compound; theory; remark; highest zone-center phonon [cm-1]
zircon-type gadolinium orthovanadate; ML-PBEsol+U; without LO-TO splitting; 895